ML-r²SCAN predicts that intermetallic Zr₅AlSn₃ (P6₃/mcm) has an ε″ (interband, 0.5 eV) of 46.

ML-r²SCAN predicts that intermetallic LuAg₄ (I4/m) has an ε″ (interband, 0.5 eV) of 10.6.

ML-r²SCAN gives HfTa3Mg6 (C2/m) an ε″ (interband, 0.5 eV) of 66.

ML-r²SCAN predicts that W₂SrSi₂C (P4/mmm) has an ε″ (interband, 0.5 eV) of 20.6.

ML-r²SCAN gives barium copper oxide (Ba₂Cu₃O₄) (Ibam) an ε″ (interband, 0.5 eV) of 2.79.

ML-r²SCAN gives intermetallic V₃FePd₂ (P4/mmm) an ε″ (interband, 0.5 eV) of 96.

ML-r²SCAN gives calcium scandium boride (CaSc₃B₄) (P4/mmm) an ε″ (interband, 0.5 eV) of 39.1.

ML-r²SCAN predicts that intermetallic ScYRuPt (F4̄3m) has an ε″ (interband, 0.5 eV) of 103.

ML-r²SCAN gives PrCo4Zn (P6/mmm) an ε″ (interband, 0.5 eV) of 79.

ML-r²SCAN predicts that intermetallic MnCu₅Au₄ (C2/m) has an ε″ (interband, 0.5 eV) of 101.

ML-r2SCAN+rVV10 gives lanthanum tin telluride (La₄SnTe₃) (I4/mmm) an ε″ (interband, 0.5 eV) of 7.0.

ML-r²SCAN predicts that intermetallic Ta₂Ni₉Sn (Ia3̄) has an ε″ (interband, 0.5 eV) of 33.6.

ML-r²SCAN gives intermetallic ZrScPt₄ (C2/m) an ε″ (interband, 0.5 eV) of 29.1.

ML-r2SCAN+rVV10 gives CeYPuSe4 (R-3m) an ε″ (interband, 0.5 eV) of 11.6.

ML-r²SCAN predicts that intermetallic PdCuGa₆ (C2/m) has an ε″ (interband, 0.5 eV) of 94.

ML-r²SCAN gives calcium palladium indium phosphide (CaPd₃InP) (I4mm) an ε″ (interband, 0.5 eV) of 49.

ML-r²SCAN gives intermetallic YIn₃Ru (P2₁/m) an ε″ (interband, 0.5 eV) of 53.

ML-r²SCAN gives intermetallic SrErPd₂In₄ (Amm2) an ε″ (interband, 0.5 eV) of 56.

ML-r²SCAN gives palladium germanide (Pd₂Ge) (Cmmm) an ε″ (interband, 0.5 eV) of 35.9.

ML-r²SCAN predicts that intermetallic IrPt₂Sn (R3̄m) has an ε″ (interband, 0.5 eV) of 63.

ML-r2SCAN+rVV10 gives ZrBi2Se (P4mm) an ε″ (interband, 0.5 eV) of 25.6.

ML-r²SCAN gives intermetallic Ti₂Zr₃Rh₂ (C2/m) an ε″ (interband, 0.5 eV) of 88.

ML-r²SCAN predicts that intermetallic BaLaZnTl (F4̄3m) has an ε″ (interband, 0.5 eV) of 70.

ML-r²SCAN gives MnInB2 (R3m) an ε″ (interband, 0.5 eV) of 40.7.

ML-r²SCAN gives La4Pd2Ga5 (P2/m) an ε″ (interband, 0.5 eV) of 87.

ML-r²SCAN gives Sc2PtBi (P4/mmm) an ε″ (interband, 0.5 eV) of 34.4.

ML-r2SCAN+rVV10 gives strontium antimonide (SrSb₂) (Cmm2) an ε″ (interband, 0.5 eV) of 18.1.

ML-r²SCAN predicts that intermetallic NbCo₄Pt (F4̄3m) has an ε″ (interband, 0.5 eV) of 97.

ML-r²SCAN gives intermetallic Ba₄Sc₂Ag₃Au (Immm) an ε″ (interband, 0.5 eV) of 59.

ML-r²SCAN predicts that yttrium nickel germanide (YNiGe) (I4₁md) has an ε″ (interband, 0.5 eV) of 50.

ML-r²SCAN gives YMg₄Zn₂Si₁₀Pd₇ (Ibam) an ε″ (interband, 0.5 eV) of 70.

ML-r²SCAN predicts that intermetallic ZnPd₅Sc₂ (Immm) has an ε″ (interband, 0.5 eV) of 42.0.